Machine-learning estimates, not calculations

ML-estimated HSE06 gives a single W atom replacing Hf with Ag substituting for Hf as its nearest neighbour in monoclinic HfO2 in P21/c a pair binding energy at total charge -1 of 1.75 eV.
estimated HSE06 predicts that one Ag atom in place of a host Si atom next to Au at a site normally held by Si in diamond cubic Si in Fd-3m has a defect-pair binding energy for Ag_Si(0) + Au_Si(+1) → Ag_Si–Au_Si(+1) of 1.63 eV.
ML-HSE06 gives P on the Ga site beside Nb in place of one In atom in InGaZnO4 in P2/m (an ordered alloy) a pair binding energy at total charge +2 of 0.23 eV.
surrogate HSE06 gives C on O's site next to Si on Zn's site in wurtzite ZnO a binding energy (positive if they attract) (Fermi level at the conduction band's bottom) of 1.73 eV.